These calculated values have been blurred a little, so none is exact

Task: estimate the approximate HSE06 result for a missing Zn atom beside a V_Se vacancy in zinc-blende ZnSe.
Answer: position of the 0/-2 level above the VBM 2.09 eV

Q: What does approximate HSE06 give for the 1NN complex of interstitial O with Ge substituting for Al in α-Al2O3 (space group R-3c)?
A: The complex binding energy, Ge_Al(-1) + O_i(-2) → Ge_Al–O_i(-3) is 0.31 eV.